a-Al0.69Zr0.31O0.71N0.63
functional: ML-r2SCAN+rVV10
remark: a learned potential made the glass
mass density ρ_m: 4.03 g/cm3

amorphous Ni72B19W4Co5 alloy
functional: ML-r2SCAN meta-GGA
remark: a learned potential made the glass
mass density ρ_m: 9.18 g/cm3

a-Y0.69Sr0.2Si0.11O1.349N0.071
functional: ML-r2SCAN+rVV10
remark: a learned potential made the glass
mass density ρ_m: 4.75 g/cm3

a-Co31Fe24B25Si20
functional: ML-r2SCAN meta-GGA
remark: a learned potential made the glass
mass density ρ_m: 6.85 g/cm3

amorphous 58TeO2-42CaO (mol%)
functional: ML-r2SCAN+rVV10
remark: a learned potential made the glass
mass density ρ_m: 4.65 g/cm3

amorphous Cu66La21Ni13 alloy
functional: ML-r2SCAN meta-GGA
remark: a learned potential made the glass
mass density ρ_m: 7.83 g/cm3

amorphous In44Sn25Ge17Ga14 oxide
functional: ML-r2SCAN+rVV10
remark: a learned potential made the glass
mass density ρ_m: 6.22 g/cm3

amorphous B62N38
functional: ML-r2SCAN meta-GGA
remark: a learned potential made the glass
mass density ρ_m: 3.12 g/cm3